Surrogate-model predictions for known or invented materials (not simulated directly).

an ML model of the study of a defect (r2SCAN+rVV10, against HSE06's band edges, with one trapped carrier's self-interaction removed) gives I on Te's site in Cd3BeTe4 (space group I-42m) (remark: further charges may be stable) a ΔHf of the defect at EF = E_VBM + Eg/2 in its most favorable growth limit of 0.54 eV.
ML-r2SCAN+rVV10 gives a neutral Mg vacancy in Mg2Zn3Cl8 (space group P21/m) (Mg-rich) an E_form of 2.94 eV.